According to ML-hybrid DFT (HSE06), ZrSb2 (P4/nmm) has an estimated band gap of 0.00 eV.
At the ML-hybrid DFT (HSE06) level, monoclinic MgLaP2 (P21/c, monoclinic) shows an estimated band gap of 0.71 eV.
At the ML-G0W0 with spin-orbit coupling level, monoclinic Ga2Si2O7 (C2/c, monoclinic) shows an estimated band gap of 7.25 eV.
At the ML-hybrid DFT (HSE06) level, Na3LiSc6Te11 (C2/c) shows an estimated band gap of 1.19 eV.